Estimates, from a fitted model

ML-estimated forbidden gap [eV]:
Mo0.46W0.54S2 2.02
Cs2AgBiBr1.33I4.67 (Fm-3m) 1.97
As0.16Te3Sb1.84 0.32
Cs2KTb0.94Pr0.06Cl6 6.55
GaP0.8Bi0.2 1.07
Cl6 Cs2 Li1 Nd1 7.06
K0.9Rb0.1BrO3 (R3m) 5.17
Ga0.96Sb1.04Te0.15 0.67